Surrogate-model predictions

surrogate r²SCAN+rVV10 gives a film of CuAu-type NbIr(110) on hexagonal Hf₅Si₃(0001) a work of separation (WoS) of 4.5 J/m2.
surrogate r²SCAN+rVV10 predicts that a film of orthorhombic SrZrO₃(010) on defect chalcopyrite ZnIn₂Se₄(001) has a work of separation (WoS) of 1 J/m2.
surrogate r²SCAN+rVV10 gives R32 Ni3Se2(01-12) on Pna21 LiB3O5(100) (remark: this method failed a lab check: work of separation) a work of separation (WoS) of 0.5 J/m2.
surrogate r²SCAN+rVV10 gives a film of hexagonal AlB₂(101̄1) on monoclinic SrBiO₃(101̄) (remark: this method failed a lab check: work of separation) a work of separation (WoS) of 3.6 J/m2.
surrogate r²SCAN+rVV10 gives a film of face-centered cubic Ag(111) on tetragonal LiOH(001) (remark: this method failed a lab check: work of separation) a work of separation (WoS) of 0.4 J/m2.
surrogate r²SCAN+rVV10 predicts that a film of orthorhombic Pt₂Ge₃(201) on cubic AuZn(100) has a work of separation (WoS) of 2.1 J/m2.
surrogate r²SCAN+rVV10 predicts that Sc(0001) on B-ended VB2(0001) (aluminium diboride structure) (remark: this method has passed no lab check, and failed one on pairs that react) has an interfacial cleavage energy of 5.8 J/m2.
surrogate r²SCAN+rVV10 gives P-6m2 WC(10-10) on P42/mnm SnO2(101) (remark: this method failed a lab check: work of separation) a work of separation (WoS) of 2.1 J/m2.